Estimates, from a fitted model

Each compound, then its ML-estimated average atomic volume [Å³]
barium neodymium telluride BaNd$_2$Te$_4$ (Pnma, orthorhombic) | 36
AlH$_{11}$PC$_3$O | 10.6
RbTm(MoO$_4$)$_2$ (Pbcn, orthorhombic) | 16.3
AsP$_2$Au$_2$ | 19.4
cesium magnesium molybdenum oxide Cs$_4$MgMo$_3$O$_{12}$ (P-1, triclinic) | 19.9
silver mercury indium sulfide AgHg$_2$InS$_4$ | 25
MoTc intermetallic | 14.9
molybdenum telluride MoTe$_{12}$ | 33
Ca$_2$Fe$_2$SiH$_2$O$_8$ | 10.7
Hf$_2$Mn intermetallic | 18.7
PrAgSe$_2$O$_8$ | 14.2
strontium tin selenide Sr$_2$SnSe$_4$ | 30
P4PbN6Cl6 | 20
Te$_8$HF$_6$Na$_2$O$_3$Os | 21
palladium lead sulfide Pd$_3$Pb$_2$S$_2$ | 20
Tb$_3$Te$_2$Na$_3$O$_{12}$ | 13.1
gold silicide Au$_{13}$Si$_4$ | 16.5
Nb$_3$Ag$_6$Se$_{10}$F$_6$ | 22
HoH$_5$PNO$_7$ | 10.0
Ho(SeO3)F | 15.0
Ni$_{0.85}$Ag$_{0.15}$ intermetallic | 11.8
magnesium niobium arsenide Mg$_4$Nb$_7$As$_6$ | 17.5
MnTl$_3$ intermetallic | 24
S0.952Ge1.2Si0.8 | 21